Sr2SbBr (Fd-3m), (100) surface by ML-r2SCAN+rVV10 → ionization potential (IP) 3.7 eV
Cs4FeCl6 (R-3c), (01-12) surface by ML-r2SCAN+U+rVV10 → ionization potential (IP) 4.2 eV
indium trihydroxide (R-3), (01-12) surface by ML-r2SCAN+U → ionization potential (IP) 6.6 eV
yttrium indate (Pnma), (102) surface by ML-r²SCAN → ionization potential (IP) 5.9 eV
In3VO6 (R-3), (001) surface by ML-r2SCAN+U → ionization potential (IP) 4.7 eV
K2ZnZrSe3S (Cm), (11-3) surface by ML-r2SCAN+rVV10 → ionization potential (IP) 4.9 eV
Rb3AcV2O8 (P-3m1), (01-11) surface by ML-r²SCAN → ionization potential (IP) 5.1 eV
Sr2Cl3F13 (P-1), (11-2) surface by ML-r²SCAN → ionization potential (IP) 8.1 eV
CaGa2Ag2Ge2O9 (P21), (102) surface by ML-r²SCAN → ionization potential (IP) 5.9 eV
Ba5SeS4 (P42/m), (121) surface by ML-r²SCAN → ionization potential (IP) 4.4 eV
NaLi3Mg4F12 (Im-3), (111) surface by ML-r²SCAN → ionization potential (IP) 8.4 eV
La3Y3Sb3Mo4O24 (R-3), (10-11) surface by ML-r2SCAN+U → ionization potential (IP) 4.9 eV
Ca2O(SO4) (C2/m), (101) surface by ML-r²SCAN → ionization potential (IP) 5.5 eV
Y2O(CN2)2 (C2/c), (10-1) surface by ML-r²SCAN → ionization potential (IP) 6.1 eV
Sb2(SO3)2(SO4) (C2/c), (310) surface by ML-r²SCAN → ionization potential (IP) 7.2 eV
Sm2HfS5 (Pnma), (013) surface by ML-r²SCAN (remark: 4f levels left out) → ionization potential (IP) 5.8 eV